README: all listed values are machine-learned estimates of what the stated method would give and should not be cited as calculations or measurements. Some random noise has been added.

In ML-predicted r2SCAN, the bulk-to-interface segregation energy associated with a single C interstitial placed at the Hf-on-SiGe(001) interface (remark: an idealized interface) is about -2.7 eV.
Turning to Rh2Si on Si(110) with Se on a host lattice site at the interface (remark: an idealized interface), the ML-predicted r2SCAN segregation energy (negative when the best interface site is more stable than a site inside the semiconductor) amounts to -2.09 eV.
As for HfGe2 (C49) on Si(110) with the B_Si substitutional defect at the interface (remark: an idealized interface), the dopant segregation energy with ML-predicted r2SCAN comes out at -0.91 eV.
Density functional theory with ML-predicted r2SCAN puts the segregation energy (minimum dopant energy over interface sites minus its energy within the semiconductor) for one Ag atom in an interstitial position at an interface site in the HfGe2 (C49)/Ge(001) stack (remark: an idealized interface) at -2.0 eV.
